Compound & Symmetry & Case & Method & Remark & Result \\
\hline
orthorhombic BaMgH4 (barium magnesium hydride) & Cmcm & - & ML-DFT (r2SCAN) & - & conduction-band effective mass 0.56 mₑ \\
triclinic Mg3O23Pb3Te6Zr & P-1 & zirconium interstitial, Δμ at the growth limit of lowest defect ΔH_f & ML-r²SCAN with HSE06 band edges & further charges may be stable & defect formation energy with E_F halfway between the VBM and CBM 4.36 eV \\
hexagonal C & P63/mmc & dilute substitutional rhodium dopant & ML-r²SCAN+rVV10 & - & solution energy relative to the elemental solute 3.62 eV \\
TiS3 monolayer/Cu(100) & - & - & ML-r²SCAN+rVV10 with HSE06 band edges & this method failed a lab check & n-type barrier height 0.20 eV \\
hexagonal TiSe(10-10)/trigonal Rb2PtC2(10-10) interface & - & - & ML-r²SCAN+rVV10 & this method failed a lab check & work of separation (WoS) 0.29 J/m2 \\
β-(AlxIn1−x)2O3 (x = 0.75)/β-(AlxGa1−x)2O3 (x = 0.75), strained to β-Al1.5Ga0.5O3 (−201) & - & - & an ML model of a dielectric-dependent hybrid + SOC & this method failed a lab check & VBO (β-Al1.5In0.5O3 − β-Al1.5Ga0.5O3) 0.45 eV \\
monoclinic La4Ga2Se9 (lanthanum gallium selenide) & P21/c & - & ML-DFT (r2SCAN) & - & conduction-band effective mass 1.43 mₑ \\
hexagonal DyCuSi (dysprosium copper silicide) & P63/mmc & - & ML-DFT (PBEsol) & - & intrinsic resistivity at 300 K 38.4 micro-ohm cm \\